% InNbS4: ML-estimated bulk modulus K = 39 GPa
% Cs2MoH6: ML-estimated bulk modulus K = 20 GPa